| Compound | Space group | System | Theory | Remark | Result |
|---|---|---|---|---|---|
| C20H8AsS12 | P-1 | - | ML-r2SCAN+rVV10 | - | Drude plasma energy ħΩ_p 0.7 eV |
| LiRuSn4 | #140 | - | ML-PBEsol + spin-orbit coupling | - | bulk resistivity at room temperature 44 μΩ·cm |
| C18H10Cl2N4O4 | #2 | - | ML-r2SCAN+rVV10 | - | hole effective mass m_h* 6 m_e |
| double-layer PtS | - | - | ML-r2SCAN+rVV10 | this method failed a lab check | ideal work of separation 0.54 J/m² |
| single-layer GaSe/PdTe2 interface | - | - | ML-r2SCAN+rVV10 with HSE06 band edges | this method failed a lab check | n-type barrier height 1.3 eV |
| K7Ga2Si7Te10 | Fm-3 | Te on K's site | ML-r2SCAN+rVV10 with HSE06 band edges | further charges may be stable | (0/+) CTL above the VBM 0.7 eV |
| C(111) (diamond type)–Zr(0001) interface | - | - | ML-r2SCAN+rVV10 with HSE06 band edges | - | n-type barrier height 4.0 eV |
| LiGaBr4(001) slab | #10 | - | ML-r2SCAN+rVV10 | - | E_vac − E_VBM 7.4 eV |
| Nd4PdCd | #216 | - | ML-r²SCAN | - | Drude plasma energy ħΩ_p 1.6 eV |
| SrF4·3H2O | #14 | - | ML-r2SCAN+rVV10 | - | hole effective mass m_h* 18 m_e |
| SrSnN2 | #194 | - | ML-HSE06 | - | estimated bandgap 2.0 eV |
| RuVO5 | #9 | neutral Va_Ru, Ru-rich | ML-r²SCAN | - | formation energy E_f 7.1 eV |
| CdSnSeS | #10 | - | ML-r2SCANh | - | electronic contribution to the dielectric constant 10 |
| HfZrC2 | Cc | C and Zr on each other's sites, charge: 0 | ML-r²SCAN | - | energy cost of swapping two nearby atoms 13.3 eV |
| Cr2O3(110) slab | #36 | - | ML-r2SCAN+rVV10 | - | γ_surf 1.7 J/m² |
| TiNi3RhSe10 | #44 | - | ML-r2SCAN+rVV10 | - | estimated bandgap 0.0 eV |
| CoAsS(010) on top of PrOCl(001) | - | - | ML-r2SCAN+rVV10 | this method failed a lab check | work of separation W_sep 0.5 J/m² |
| Ba2Au4InGa3 | #115 | - | ML-r²SCAN | - | Drude plasma energy ħΩ_p 4.3 eV |
| Co2AlSi2(11-20) on top of Au(111) | - | - | ML-r2SCAN+rVV10 | this method failed a lab check | work of separation W_sep 2.6 J/m² |
| amorphous Ti0.9Zr0.1O2 on monolayer MoS2 | - | - | ML-r2SCAN with hybrid band edges | a learned potential made the glass; this method failed a lab check | electron tunneling barrier 0.5 eV |
| BiInF6 | P21/c | at 300 K | ML-r²SCAN | - | lattice thermal conductivity κ_l in the absence of isotopic disorder 1.4 W m⁻¹ K⁻¹ |
| CaAlIO6 | #149 | - | ML-r²SCAN | - | modulus of rigidity 64 GPa |
| BaHfTe2 | #148 | - | ML-r2SCAN+rVV10 | - | B_0 52 GPa |
| KRbTe2Au2 | #63 | - | ML-GW (G0W0@r2SCAN) | - | estimated bandgap 2.2 eV |
| film of Hf2Si on AlGaSb2(001) | - | - | ML-r2SCAN with HSE06 band edges | this method failed a lab check | n-type barrier height 0.5 eV |
| Sr2Ca3Zn12Ag | #65 | - | ML-r²SCAN | - | B_0 50 GPa |
| Zr3Sc8Al6Co2Cu2 | #127 | - | ML-r²SCAN | - | Drude plasma energy ħΩ_p 1.8 eV |
| Cu3TaSe4 | #215 | - | ML-r2SCAN+rVV10 | - | κ_L (avg., isotopically pure, 300 K, r2SCAN-BTE) 5 W m⁻¹ K⁻¹ |
| single-layer PtS2/Mo(111) interface | - | - | ML-r2SCAN+rVV10 with HSE06 band edges | this method failed a lab check | n-type barrier height 1.7 eV |
| IrO2(100)/PbS(110) | - | - | ML-r2SCAN+rVV10 with HSE06 band edges | this method failed a lab check | n-type barrier height 0.1 eV |
| Cu55In4Si7 | P-1 | (001) surface | ML-r²SCAN | - | E_vac − E_F 4.5 eV |
| film of NbSn2 on GaAs(001) | - | - | ML-r²SCAN | - | interface energy E_int 0.9 J/m² |